Crystal  Space group  System  Theory  Remark  Result
Nb$_4$BN$_3$  #221  nitrogen vacancy migration, path: the easiest  ML-r2SCAN on a learned potential's paths  -  E$_m$ 2.56 eV
Rh-V compound RhV$_8$  #139  (110) slab  ML-RPBE  -  E$_{ads}$(H) from RPBE -0.87 eV
As$_2$SeGe$_2$(110) surface  #109  from the bulk band edges  ML-r2SCAN meta-GGA  -  valence band maximum below the vacuum level 5.06 eV
As(01$\bar{1}$2)/1L-BiOBr junction  -  -  ML-r2SCAN+rVV10  -  unrelaxed work of separation W$_{sep}$ 0.27 J m⁻²
Nb3Se7  Pmmn  -  ML-r2SCAN+rVV10  -  formation energy from the elements -0.90 eV/atom
Fe-Ba-Al compound Fe$_2$Ba$_2$Al  #166  (01$\bar{1}$5) slab  ML-RPBE  -  E$_{ads}$(C) from RPBE 2.29 eV
Rb$_5$ZnGeBr$_3$  #115  -  ML-r2SCAN meta-GGA  -  optical dielectric constant 4.61
sodium lithium yttrium antimonide NaLi$_2$YSb$_2$  #164  -  ML-r2SCAN meta-GGA  -  optical dielectric constant 11.7
Zn16Ta7SbN24  Cmcm  (130) surface, from the bulk band edges  ML-r2SCAN meta-GGA  -  valence band maximum below the vacuum level 5.16 eV
calcium copper zinc arsenide Ca$_3$Cu$_2$Zn$_2$As$_4$  #164  substitutional gold on the zinc site  ML-HSE06 hybrid DFT  further charges may be stable  E(−/0) - E$_{VBM}$ 0.00 eV
Sb(0001) on IrSi(010) (MnP structure)  -  -  ML-r2SCAN+rVV10  this method failed a lab check  ideal work of separation 1.35 J m⁻²
Ti-V-Al compound TiV$_2$Al  #26  -  ML-r2SCAN meta-GGA  -  plasma frequency 1.78 eV